Surrogate-model predictions for known or invented materials (not simulated directly):

With ML-r2SCAN meta-GGA, we obtain for Sr2ScGaO5 (Cmc21) (at 300 K) a constant-volume heat capacity of 2.5 MJ/(m³ K).

Calculations on NpN (R-3m) with ML-r²SCAN+rVV10 yield a magnetization of 1.13 T.

With ML-r2SCAN meta-GGA, we obtain for orthorhombic Pt6ScY5 (Immm) an interband imaginary permittivity ε″ at 1 eV of 6.

Calculations on MgAl2Se4 (I-42m) with ML-r²SCAN+rVV10 and PBEsol+U yield a maximum TSM electromechanical coupling k² of 1 %.

With ML-r²SCAN+U, we obtain for rhombohedral In18Zn5O32 (R3m) a magnetic moment per atom of 0.00 μ_B/atom.

With ML-r2SCAN meta-GGA, we obtain for triclinic Al6Ca3Fr4Te8S10 (P1) (evaluated at temperature T = 300 K) a κ_lat (c axis) of 0.5 W/m-K.

Calculations on tetragonal ZnCo6Mn (P4/mmm) with ML-r2SCAN meta-GGA yield a lowest plasmon energy of 14 eV.

Calculations on InMoIrO6 (P42nm) with ML-r2SCAN meta-GGA yield a constant-volume specific heat (Cv, 298 K) of 0.34 J/(g K).